Estimates, from a fitted model

Columns: ML-estimated electron effective mass [m₀]; ML-estimated hardness [GPa]
AlBi₀.₀₁Sb₀.₉₉ = 0.41, 3.93
cadmium neodymium yttrium selenide (CdNd<sub>0.5</sub>Y<sub>1.5</sub>Se<sub>4</sub>) = 0.26, 2.31
iron mercury oxide (Fe<sub>2</sub>HgO<sub>4</sub>) = 3.8, 5.4
indium gallium nitride (In<sub>0.58</sub>Ga<sub>0.42</sub>N) = 0.11, 10.3
Al<sub>3</sub>As<sub>5</sub>Ho<sub>2</sub> = 0.43, 4.70
Ag<sub>2</sub>S<sub>0.96</sub>Se<sub>0.04</sub> = 0.35, 0.308
BaDyTiF9 = 14, 2.93
K0.96Cs0.04Cl = 0.49, 0.095
NiB<sub>2</sub>S<sub>4</sub> = 2.6, 7.0
zinc cadmium selenide (Zn<sub>1.8</sub>Cd<sub>2.2</sub>Se<sub>4</sub>) = 0.12, 1.15
H<sub>2</sub>Se = 0.50, 0.82
BiSeCl = 0.38, 0.79
GeC = 0.38, 24.4
Ba2TlF5 = 1.0, 1.36
zinc scandium telluride (ZnSc<sub>2</sub>Te<sub>4</sub>) = 0.36, 2.24
Sc<sub>3</sub>MnTe<sub>3</sub>Br<sub>5</sub> = 2.1, 1.56
Cu<sub>2</sub>PS<sub>3</sub> = 0.9, 3.45
Li7TaAs4 = 0.8, 3.89
Mg<sub>0.58</sub>Cd<sub>0.87</sub>In<sub>1.1</sub>Sn<sub>0.45</sub>O<sub>4</sub> = 0.23, 7.4
CsZn₂GdTe₂S₂ = 1.5, 1.95
barium chromium selenide (BaCr<sub>2</sub>Se<sub>4</sub>) = 0.73, 2.75
Mn<sub>2</sub>B<sub>2</sub>BaO<sub>6</sub> = 0.55, 4.74
zinc mercury gallium sulfide (Zn<sub>0.9</sub>Hg<sub>0.1</sub>Ga<sub>2</sub>S<sub>4</sub>) (I-4, #82) = 0.25, 3.66
yttrium telluride (Y<sub>2</sub>Te<sub>3</sub>) = 0.39, 2.13